Machine-learning estimates, not calculations

crystal & space group & system & method & remark & result \\
\hline
bixbyite In$_2$O$_3$ & Ia$\bar{3}$, #206 & $\mathrm{V_{O}}$-$\mathrm{Ni_{In}}$ complex & ML-predicted hybrid DFT (HSE06) & shallow levels aren't counted & charge-state transition level (+1/+2) referenced to the VBM 0.46 eV \\
baddeleyite (ZrO$_2$) & - & $\mathrm{Zn_{Zr}}$-$\mathrm{Sr_{Zr}}$ complex & ML-hybrid DFT (HSE06) & shallow levels aren't counted & charge-state transition level (-2/-1) referenced to the VBM 1.22 eV \\
4H-SiC & P6$_3$mc, #186 & $\mathrm{Cr_{C}}$-$\mathrm{B_{Si}}$ complex & ML-hybrid DFT (HSE06) & shallow levels aren't counted & charge-state transition level (0/+1) referenced to the VBM 1.65 eV \\
alpha-quartz SiO2 & P3221 & Y on Si's site next to interstitial F & ML-predicted hybrid DFT (HSE06) & shallow levels aren't counted & charge-state transition level (+1/+2) referenced to the VBM 0.07 eV \\